Machine-learning estimates, not calculations

compound, functional, remark, interface separation energy [J m-2]
orthorhombic PtGe(101)/orthorhombic LaScO3(100) interface, estimated r²SCAN+rVV10, this method failed a lab check: work of separation, 1.2
monoclinic Hf2Te(001)/cubic TbZn(110) interface, estimated r²SCAN+rVV10, -, 1.72